# Estimates from a network trained on simulations (not simulated directly)

Hf₃TaTe₄ (110) surface (space group Pm3̄m) by an ML model of the study of adsorption in HSE06+D4 (starting from r2SCAN's structures) → adsorption energy of H by HSE06+D4 -0.87 eV
interface between Ti₃AlC₂ and Si(111), with interfacial Pt by ML-r2SCAN with HSE06 band edges (remark: this method failed a lab check) → electron barrier 0.44 eV
FrKHfO₃ (space group P2₁/m) by ML-r2SCAN → predicted band gap 3.75 eV
Mg₁₀Zn₂₁Hg₅Se₃₆ (space group P1) by ML-r2SCANh → static permittivity 9.7
interface between ErPt₂ and Cd₂SeTe(110) by ML-r2SCAN → interface energy 0.31 J/m²
La₂NHTe (space group I4̄m2) by ML-r2SCAN → electronic permittivity by r2SCAN 7.94
a-Zr₀.₇₅Al₀.₁₅Si₀.₁O₁.₉₃ by ML-r2SCAN+rVV10 (remark: a learned potential made the glass) → formation energy -3.52 eV/atom
Ba3Tl2As4 (space group C2/c), at 300 K by ML-r2SCAN+rVV10 → isotopically pure lattice thermal conductivity 0.82 W/(m K)
Nb₅V₅Ir₈Rh₂ (space group P1̄) by ML-r2SCAN → bulk modulus 272 GPa
HfPuI8 (space group P-1) by ML-r2SCAN → shear modulus 4.48 GPa
BaLaCo₂Si₄Ir₂ (space group Cmcm), neutral vacancy on the Ba sublattice, Ba-rich by ML-r2SCAN → defect formation energy 3.29 eV
Ba₃ZrO₅ (space group P4/nmm) by ML-r2SCAN → energy of formation -3.22 eV/atom
a-Si₀.₈₁As₀.₀₆S₀.₁₃ by ML-r2SCAN (remark: a learned potential made the glass) → static dielectric constant 12.6
MgGa2 on Si(111), with segregated N by ML-r2SCAN with HSE06 band edges (remark: this method failed a lab check) → electron barrier 0.50 eV
a-Ga₀.₁Ge₀.₁₃Si₀.₂₆Te₀.₅₁ by ML-r2SCAN+D3 (remark: a learned potential made the glass) → formation energy -0.02 eV/atom
β-AlGaO₃/β-AlₓIn₁₋ₓGaO₃ (x = 0.75), pseudomorphic on β-AlIn₀.₂₅Ga₀.₇₅O₃(2̄01) by an ML model of a dielectric-dependent hybrid + spin-orbit coupling (remark: this method failed a lab check) → hole barrier from the first layer into the second -0.27 eV